Values estimated by a neural network for real and hypothetical materials (not first-principles results):

ML-r2SCAN predicts that trigonal gadolinium hafnium palladium sulfide (Gd4Hf2PdS11) [P3m1] has a splitting of the top two valence bands of 0.012 eV.
ML-r2SCAN gives trigonal potassium lithium rhodium hydride (K2LiRhH6) [P-3m1] a splitting of the top two valence bands of 0.000 eV.
ML-r2SCAN+rVV10 predicts that H28C28IN2ClO2 [P-1] has a splitting of the top two valence bands of 0.053 eV.
ML-r2SCAN+rVV10 gives rhombohedral barium calcium phosphide (Ba8CaP6) [R-3] a splitting of the top two valence bands of 0.482 eV.